Machine-learning estimates, not calculations

Task: estimate the ML-estimated HSE06 result for a nearest-neighbor C<sub>O</sub>–Te<sub>O</sub> pair in HfO<sub>2</sub> (hafnium oxide) (space group Pca2<sub>1</sub>) (remark: shallow levels aren't counted).
Answer: transition level above valence band (+4/+2) 2.67 eV